A fitted model's guesses for possibly hypothetical materials.

compound, symmetry, method, result
α-In2Se3 monolayer (tetrahedral In down) in contact with Zr(0001), -, ML-r2SCAN+rVV10, work of adhesion W_adh for rigid separation 5.8 J/m2
Li4FeNi23O26, R-3m, ML-r2SCAN+U, conduction-band effective mass 1.8 m_e